Estimates, from a fitted model

For each compound: ML-estimated Vickers hardness H_V [HV]; ML-estimated thermal conductivity [W m⁻¹ K⁻¹]; ML-estimated atomic volume Ω [Å³/atom]; ML-estimated melting point [kelvin]; ML-estimated shear modulus G [gigapascals]
ZrNbCr: 548 17 17.80 1872 39.3
Fe0.8Ni0.2As: 753 2.7 13.94 1203 79
PrVNiPt: 450 2.9 17.49 1484 34.8
Nb3.3Ge0.7: 900 13 17.44 2112 76
V2Ir (I4/mmm): 702 17 13.77 2086 104
Co1.09Cr0.91GeV: 771 10 12.18 1644 98
Ba2SrSc4SO12: 784 2.1 13.53 1990 62
PrCoGe2: 450 17 18.67 1582 48.4
Dy2O2(SeO4): 551 3.4 12.68 1848 57
Cu0.0495Ag0.0005As1.9Te2.9: 150 1.1 28.4 649 18.4
Ta0.1V0.9C: 3300 26 9.47 2933 206
Ta5PbS2: 500 3.1 18.17 1919 57
Sr2Er2Hf2Te2O13: 693 1.1 14.43 1857 53
Co3As2: 716 4.8 13.05 1281 66
cubic Au0.97Sb0.03 (Fm-3m): 130 120 17.23 1216 24.9
Ta0.35Mo0.65N: 2200 23 10.30 2311 195